Estimated by a model fitted to DFT

Within surrogate HSE06, the Cl_Si-Zn_C pair in 4H-SiC is found to have an energy lowering upon pairing, Cl_Si(0) + Zn_C(-2) → Cl_Si–Zn_C(-2) of 2.11 eV.
The La_Al-Mg_Al complex in w-AlN was studied in estimated HSE06, where its binding energy for La_Al(0) + Mg_Al(-1) → La_Al–Mg_Al(-1) equals 0 eV.
A nearest-neighbor pair of a Cu interstitial and W at a Hf site in HfZrO4 (Pc) (an ordered alloy) was studied in estimated HSE06, where its binding energy in the neutral charge state equals 0.98 eV.
Within surrogate HSE06, the first-neighbour pair formed by Ge at a site normally held by Zr and C on the Zr sublattice in monoclinic ZrO2 is found to have a E_B (neutral) of 0.79 eV.